Ba3Co(CN)3 (space group #176)
functional: ML-r2SCAN
static ε_r: 14

PbPr2S4 (space group #122)
functional: ML-r2SCAN+rVV10
static ε_r: 43

magnesium metavanadate (space group #12)
functional: ML-r2SCAN+U, with HSE06's ε∞
static ε_r: 13

Ca2B3Mo2O12 (space group #63)
functional: ML-r2SCAN+U and HSE06
static ε_r: 12

Na2ScSb3O10 (space group P-1)
functional: ML-r2SCAN
static ε_r: 14

Ag2O (space group Cmcm)
functional: ML-HSEsol
static ε_r: 9

Mg3BaS4 (space group #121)
functional: ML-r2SCAN
static ε_r: 9

C12H11N3O3 (space group P-1)
functional: ML-r2SCAN and r2SCAN+rVV10
static ε_r: 4.2

caesium hexafluoroiridate(IV) (space group #225)
functional: ML-r2SCAN+U and HSE06
static ε_r: 4.7

ClS3 (space group #2)
functional: ML-r2SCAN and r2SCAN+rVV10
static ε_r: 5.0

Na3Cd2SbO6 (space group #12)
functional: ML-r2SCAN
static ε_r: 10

BaNbO2As (space group #144)
functional: ML-r2SCANh
static ε_r: 23

RbTlEr4Ta2Mo4O24 (space group #3)
functional: ML-PBE0
static ε_r: 15

dicesium tetrabromocuprate (space group #62)
functional: ML-r2SCAN+rVV10 and HSE06
static ε_r: 6.5

CaAlPO (space group Cmc21)
functional: ML-r2SCAN
static ε_r: 11

MgBe7S8 (space group C2)
functional: ML-r2SCAN
static ε_r: 7

PbPuF6 (space group #166)
functional: ML-r2SCAN+U and HSE06
static ε_r: 17

YCu3Te3 (space group #148)
functional: ML-r2SCAN and r2SCAN+rVV10
static ε_r: 18

Li2CuVSe2S2 (space group Pmm2)
functional: ML-r2SCAN and r2SCAN+rVV10
static ε_r: 6.3

strontium metaphosphate (space group #21)
functional: ML-r2SCAN
static ε_r: 7

thallium metaniobate (space group #225)
functional: ML-HSE06
static ε_r: 204

RbMgAlP2 (space group #13)
functional: ML-HSE06
static ε_r: 11

ordered CdTe0.25Se0.75 (space group #25)
functional: ML-r2SCAN and r2SCAN+rVV10
static ε_r: 10

B4H4CuN4O6 (space group #53)
functional: ML-r2SCAN+rVV10 and HSE06
static ε_r: 4.3

LiBiS2 (space group #141)
functional: ML-HSEsol
static ε_r: 180

SrNp(TaO4)2 (space group C2/c)
functional: ML-r2SCAN and HSE06
static ε_r: 18

Sr3Cu2O4Cl2 (space group #139)
functional: ML-r2SCAN and HSE06
static ε_r: 11

BaBiScHfSe6 (space group Pc)
functional: ML-HSEsol
static ε_r: 28

calcium metatantalate (space group #60)
functional: ML-r2SCAN
static ε_r: 17

barium dioxide (space group #71)
functional: ML-r2SCAN
static ε_r: 13

CuHg2GaS4 (space group #82)
functional: ML-r2SCAN
static ε_r: 18

GdLiO2 (space group #194)
functional: ML-r2SCAN
static ε_r: 16